Machine-learning estimates, not calculations

Within surrogate r²SCAN+rVV10, a Hf₅Te₄(110)/CsAgO(110) junction (remark: this method failed a lab check: work of separation) is found to have an interfacial work of separation of 0.4 J m-2.

a Cu₁₅Si₄(110)/lithium(110) junction was studied in surrogate r²SCAN+rVV10, where its interfacial work of separation equals 2.14 J m-2.

a LaPt₂(111)/yttrium monoselenide (100) junction was studied in surrogate r²SCAN+rVV10, where its interfacial work of separation equals 1.55 J m-2.

Within surrogate r²SCAN+rVV10, P6222 NbGe2(10-11) on P6/mmm YCu5(10-10) is found to have an interfacial work of separation of 2.63 J m-2.

Pnma Ru4Si3(010) on P4bm Ba2TiSi2O8(100) was studied in surrogate r²SCAN+rVV10 (remark: this method failed a lab check: work of separation), where its interfacial work of separation equals 0.92 J m-2.

Within surrogate r²SCAN+rVV10, a Zr₉S₂(001)/barium hydride chloride (001) junction (remark: this method failed a lab check: work of separation) is found to have an interfacial work of separation of 0.65 J m-2.

a titanium nitride (100)/radium(100) junction was studied in surrogate r²SCAN+rVV10, where its interfacial work of separation equals 0.67 J m-2.

Within surrogate r²SCAN+rVV10, I4/m Nb4N5(100) on P4/mcc TaTe4(100) is found to have an interfacial work of separation of 0.95 J m-2.

a BaTiSi₃O₉(0001)/silicon(111) junction was studied in surrogate r²SCAN+rVV10, where its interfacial work of separation equals 2.51 J m-2.

Within surrogate r²SCAN+rVV10, a Sb₂Te(0001)/cobalt aluminide (111) junction is found to have an interfacial work of separation of 2.83 J m-2.

a PdCoO₂(01-15)/ZrMo₂(111) junction was studied in surrogate r²SCAN+rVV10, where its interfacial work of separation equals 4.64 J m-2.

Within surrogate r²SCAN+rVV10, P-3m1 Sb2Te(0001) on I4/mcm CuAl2(101) is found to have an interfacial work of separation of 0.89 J m-2.

R-3m HgIn(01-12) on P21/m V2O5(001) was studied in surrogate r²SCAN+rVV10 (remark: this method failed a lab check: work of separation), where its interfacial work of separation equals 0.91 J m-2.

a titanium(0001)/rubidium selenide (111) junction was studied in surrogate r²SCAN+rVV10 (remark: this method failed a lab check: work of separation), where its interfacial work of separation equals 0.71 J m-2.

I-4 Ni3P(110) on Pnnm RuAs2(101) was studied in surrogate r²SCAN+rVV10 (remark: this method failed a lab check: work of separation), where its interfacial work of separation equals 2.34 J m-2.

Within surrogate r²SCAN+rVV10, a HfMo₂(100)/VTc(110) junction is found to have an interfacial work of separation of 4.81 J m-2.

Pm-3m YZn(110) on I41/amd Sn(110) was studied in surrogate r²SCAN+rVV10, where its interfacial work of separation equals 2.04 J m-2.

a CuAu(101)/barium oxide (100) junction was studied in surrogate r²SCAN+rVV10 (remark: this method failed a lab check: work of separation), where its interfacial work of separation equals 0.76 J m-2.

Within surrogate r²SCAN+rVV10, a tantalum diboride (0001)/YCu₅(10-10) junction is found to have an interfacial work of separation of 3.62 J m-2.

a LaGa₂(10-12)/Cu₃Au(100) junction was studied in surrogate r²SCAN+rVV10, where its interfacial work of separation equals 2.64 J m-2.

a niobium-tin(100)/ZrIr₃(100) junction was studied in surrogate r²SCAN+rVV10, where its interfacial work of separation equals 5.31 J m-2.

Within surrogate r²SCAN+rVV10, a tantalum monoboride (010)/Ca₄As₂O(001) junction (remark: this method failed a lab check: work of separation) is found to have an interfacial work of separation of 1.85 J m-2.

a silver(111)/Cu₃Au(110) junction was studied in surrogate r²SCAN+rVV10, where its interfacial work of separation equals 2.36 J m-2.

a nickel antimonide (10-10)/thulium(0001) junction was studied in surrogate r²SCAN+rVV10, where its interfacial work of separation equals 2.9 J m-2.